Estimates, from a fitted model

# ML-estimated room-temperature resistivity [μΩ cm]; ML-estimated bulk modulus B [GPa]; ML-estimated Debye θ [K]; ML-estimated thermal conductivity [W/(m K)]
Cs7Sc5O2: 110 9 100 0.95
Ti4Cr2O (Fd-3m): 127 180 460 4.39
Rh2ErB2N: 79 220 360 16.5
Nb2.85V0.15CoS6: 286 90 370 3.20
V0.03Co0.97: 10.4 180 450 77
Pd2SnPt: 33.6 190 290 10.7
IrAl3Y2: 74 110 350 10.9
Fe2CsP2: 222 48 330 4.31
Tl4Zn2N: 109 40 110 7.7
Nb3Se8: 192 47 220 2.14
Mn2CsAs2: 379 28 210 1.91
GaZr4C3: 46.4 170 570 23.6
Pd2Ni2YC: 56 160 300 16.0
Au3Rh4Ca2: 27.8 140 250 28.6
Ba7Ge27.3C11.7: 223 64 280 5.8
EuAgGe: 141 62 220 1.59